Compound, Symmetry, System, Theory, Remark, Result
a-FeNiCu (atomic ratio Fe:Ni:Cu = 70:16:14), -, -, ML-DFT (r2SCAN), a learned potential made the glass, formation energy per atom (E_form) 0.12 eV atom⁻¹
Zr₅Rh₂In₄(101) surface, Pbam, -, ML-DFT (r2SCAN), -, surface energy 1.58 J m⁻²
CuCo₃S₈(0001) surface, R3̄, -, ML-DFT (r2SCAN), -, surface energy 0.60 J m⁻²
Ta, Im-3m, dilute Bi solute, ML-DFT (r2SCAN), -, E_sol relative to the pure solute element 0.73 eV
"In₀.₁₈₇₅Al₀.₆₈₇₅Ga₀.₁₂₅N/Ga₀.₁₂₅Al₀.₈₇₅N heterostructure, strained to AlN (101̄0)", -, -, ML-HSE06 with spin–orbit coupling, this method failed a lab check, valence band lineup (In₀.₁₈₇₅Al₀.₆₈₇₅Ga₀.₁₂₅N measured from Al₀.₈₇₅Ga₀.₁₂₅N) 0.50 eV
Ni₂FeF₆, P4₂/mnm, -, ML-DFT (r2SCAN), -, predicted bandgap energy 1.03 eV
boron in cobalt at 600 K, -, -, ML-DFT (r2SCAN), -, free energy change per solute atom on segregation from the bulk to grain boundaries -1.46 eV
Zn₂YCu₂GaO₇, Ima2, -, ML-DFT (r2SCAN), -, ΔHf -1.84 eV atom⁻¹
non-crystalline InAsSbSe (atomic ratio In:As:Sb:Se = 22:12:45:21), -, -, ML-r2SCAN+rVV10, a learned potential made the glass, Young's modulus (Y) 34.8 GPa
Ba₅SrTe₆, C2/m, missing tellurium atom (V_Te), ML-hybrid DFT (HSE06), further charges may be stable, E(1+/0) - E_VBM 2.27 eV
Ni₃Ca/SiO₂ stack, -, -, ML-DFT (r2SCAN), a learned potential made the glass; this method failed a lab check, EWF 3.20 eV
crystalline ZrTiC2 on amorphous SiO2, -, -, ML-DFT (r2SCAN), a learned potential made the glass, work per unit area to separate the interface without relaxation 1.03 J m⁻²